Machine-learning estimates, not calculations

Compound; Symmetry; System; Method; Result
sinoite (disilicon dinitride oxide); -; Sb_{Si}-Lu_{Si} associate; surrogate HSE06 hybrid DFT; association energy (positive if bound) for (Lu_{Si}–Sb_{Si})⁻² formed from Lu_{Si}⁻¹ + Sb_{Si}⁻¹ -0.23 eV
α-aluminum(III) oxide; -; V_{O}-Al_{O} associate; estimated HSE06 hybrid DFT; association energy (positive if bound) for (Al_{O}–V_{O})⁰ formed from Al_{O}⁰ + V_{O}⁰ 1.59 eV
diamond cubic Si; Fd-3m; Ti on Si's site next to interstitial F; ML-predicted HSE06 hybrid DFT; association energy (positive if bound) for Fermi level in the middle of the gap 0.64 eV
anatase titanium(IV) oxide; -; Sr_{Ti}-In_{Ti} associate; ML-HSE06 hybrid DFT; association energy (positive if bound) for (In_{Ti}–Sr_{Ti})⁻³ formed from In_{Ti}⁻¹ + Sr_{Ti}⁻² -0.19 eV
alpha-quartz GeO2; P3121; B on Ge's site next to Mg on Ge's site; ML-estimated HSE06 hybrid DFT; association energy (positive if bound) for (B_{Ge}–Mg_{Ge})⁻² formed from B_{Ge}⁻¹ + Mg_{Ge}⁻¹ 0.18 eV
zinc-blende Si0.5Ge0.5; -; Fe_{i}-F_{i} associate, ordered alloy phase; estimated HSE06 hybrid DFT; association energy (positive if bound) for (F_{i}–Fe_{i})⁺¹ formed from F_{i}⁺¹ + Fe_{i}⁰ 0.46 eV
ordered Hf0.5Zr0.5O2; Pc; Ti_{Hf}-Cu_{Zr} associate, ordered alloy phase; ML-predicted HSE06 hybrid DFT; association energy (positive if bound) for neutral pair from neutral constituents 0.37 eV
2H-WS2; P63/mmc; B on W's site next to K on W's site; ML-HSE06 hybrid DFT; association energy (positive if bound) for (B_{W}–K_{W})⁻² formed from B_{W}⁻¹ + K_{W}⁻¹ 1.64 eV
α-quartz silicon(IV) oxide; P3221; Na_{i}-Lu_{Si} associate; ML-estimated HSE06 hybrid DFT; association energy (positive if bound) for neutral pair from neutral constituents 6.89 eV
β-trisilicon tetranitride; -; Te_{N}-Ga_{Si} associate; ML-HSE06 hybrid DFT; association energy (positive if bound) for (Ga_{Si}–Te_{N})⁰ formed from Ga_{Si}⁻¹ + Te_{N}⁺¹ 0.96 eV
wurtzite AlN; P63mc; Si on Al's site next to W on Al's site; ML-predicted HSE06 hybrid DFT; association energy (positive if bound) for (Si_{Al}–W_{Al})⁰ formed from Si_{Al}⁺¹ + W_{Al}⁻¹ 0.75 eV
zinc monoxide; -; Co_{i}-Fe_{Zn} associate; surrogate HSE06 hybrid DFT; association energy (positive if bound) for neutral pair from neutral constituents 0.22 eV
gallium mononitride; -; C_{i}-Ta_{Ga} associate; estimated HSE06 hybrid DFT; association energy (positive if bound) for neutral pair from neutral constituents 2.07 eV
zircon-type hafnium(IV) silicate; -; P_{O}-C_{Si} associate; ML-HSE06 hybrid DFT; association energy (positive if bound) for (C_{Si}–P_{O})⁻¹ formed from C_{Si}⁰ + P_{O}⁻¹ 1.74 eV
3C-carborundum; F-43m; N_{i}-Cu_{Si} associate; surrogate HSE06 hybrid DFT; association energy (positive if bound) for (Cu_{Si}–N_{i})⁻² formed from Cu_{Si}⁻² + N_{i}⁰ 1.67 eV
beta-Ga2O3; C2/m; B on Ga's site next to interstitial Ga; ML-estimated HSE06 hybrid DFT; association energy (positive if bound) for (B_{Ga}–Ga_{i})⁺³ formed from B_{Ga}⁰ + Ga_{i}⁺³ 1.6 eV
indium monophosphide; -; Se_{P}-Al_{In} associate; ML-predicted HSE06 hybrid DFT; association energy (positive if bound) for (Al_{In}–Se_{P})⁺¹ formed from Al_{In}⁰ + Se_{P}⁺¹ -0.05 eV
C; Fd-3m; B on C's site next to vanadium (V, which isn't a vacancy) on C's site; ML-predicted HSE06 hybrid DFT; association energy (positive if bound) for Fermi level in the middle of the gap 1.02 eV
bixbyite diindium trioxide; Ia-3; V_{In}-Y_{In} associate; surrogate HSE06 hybrid DFT; association energy (positive if bound) for (Y_{In}–V_{In})⁻³ formed from Y_{In}⁰ + V_{In}⁻³ 0.17 eV
2H-moly disulfide; -; Se_{S}-P_{S} associate; surrogate HSE06 hybrid DFT; association energy (positive if bound) for neutral pair from neutral constituents -0.04 eV
zinc monoselenide; -; Li_{i}-C_{i} associate; ML-HSE06 hybrid DFT; association energy (positive if bound) for (C_{i}–Li_{i})⁻¹ formed from C_{i}⁻¹ + Li_{i}⁺¹ + e⁻ 0.95 eV
germanium; -; C_{i}-Y_{Ge} associate; ML-predicted HSE06 hybrid DFT; association energy (positive if bound) for (Y_{Ge}–C_{i})⁻¹ formed from Y_{Ge}⁻¹ + C_{i}⁰ 0.68 eV
monoclinic hafnium(IV) oxide; P21/c; N_{i}-N_{O} associate; ML-estimated HSE06 hybrid DFT; association energy (positive if bound) for Fermi level at the host's own trapped hole's level -1.86 eV
cuprite (red copper oxide); -; Ti_{Cu}-Ta_{Cu} associate; ML-predicted HSE06 hybrid DFT; association energy (positive if bound) for neutral pair from neutral constituents -0.84 eV